- amorphous Ta45Hf37Zr18 oxide: ML-r2SCAN with HSE06's shift (remark: a learned potential made the glass; this method failed a lab check) predicted optical band gap (Tauc) 4.83 eV
- orthorhombic ZrSi(001)/tetragonal SrHCl(001): ML-r2SCAN+rVV10 (remark: this method failed a lab check) work of separation per unit area 0.47 J m⁻²
- a-Hf0.35Nb0.35Ta0.3O2.325: ML-r2SCAN+rVV10 (remark: a learned potential made the glass) mass density 6.83 g cm⁻³
- SnBi3Ba4O12 (No. 229): ML-r²SCAN heat of formation -2.09 eV per atom
- NdScB2O6 (No. 148): ML-r²SCAN (remark: without LO-TO splitting) top zone-centre optical mode 1249 cm-1
- Sb2O3 (No. 137): ML-HSE predicted band gap 3.08 eV
- cubic V(100)/tetragonal CuInSe2(103), fit 2: ML-r2SCAN+rVV10 (remark: this method failed a lab check) work of separation per unit area 2.97 J m⁻²
- tetragonal KrF2(112)/orthorhombic Sr3Sn2O7(100): ML-r2SCAN+rVV10 (remark: this method failed a lab check) work of separation per unit area 1.03 J m⁻²
- ZnCaO2 (No. 62), Zn vacancy diffusion, ion charge: 2, path: the easiest: ML-r2SCAN on a learned potential's paths E_mig 1.17 eV
- YSr4CsAs4 (No. 26): ML-r2SCAN+rVV10 mean linear CTE at 300 K 12.8 ×10⁻⁶ K⁻¹
- In2Sr3Ge2 (No. 71): ML-r²SCAN intrinsic resistivity at 300 K 71 micro-ohm cm
- amorphous La0.6Al0.4O1.5 on monolayer MoS2: ML-r2SCAN with hybrid band edges (remark: a learned potential made the glass; this method failed a lab check) electron barrier height 3.54 eV
- Al8SbAs7 (F-43m), As and Sb on each other's sites, charge: 0: ML-r²SCAN defect formation energy E_form of a closely spaced antisite pair -0.33 eV
- a-AlTiLaOxNy (Al:Ti:La = 79:16:5, O:N = 94:6): an ML model of a learned potential mass density 3.43 g cm⁻³
- Sb (No. 166), dilute limit of Al doping: ML-r2SCAN+rVV10 impurity solution energy relative to its pure element 0.34 eV
- tetragonal In(001)/tetragonal Ta2Si(101): ML-r2SCAN+rVV10 (remark: this method failed a lab check) work of separation per unit area 2.44 J m⁻²
- InLiK2As2 (No. 72), at T = 300 K: ML-r2SCAN+rVV10 κL (isotopically pure) 2.25 W m⁻¹ K⁻¹
- AlGaN2(0001) covered by TaN: ML-r²SCAN areal energy density of the interface -1.09 J m⁻²
- a-Ga0.07As0.58Sb0.03S0.32: ML-r2SCAN+D3 (remark: a learned potential made the glass) energy of formation -0.07 eV per atom
- Ca(111)/LaAlO3(10−14) interface: ML-r2SCAN+rVV10 (remark: this method failed a lab check) interface separation energy 1.27 J m⁻²
- amorphous Ge41Sb17Te37Se5: ML-r2SCAN+D3 (remark: a learned potential made the glass) predicted energy gap excluding band tails 0.98 eV
- YLiC2O6 (No. 15): ML-HSE predicted band gap 6.73 eV
- Ca8Mn7Al14V2O46 (C2): ML-r2SCAN+U effective mass of holes 15.4 m_e
- BaCaSn6 (P4/mmm): ML-r²SCAN bare plasma frequency ωpl 4.88 eV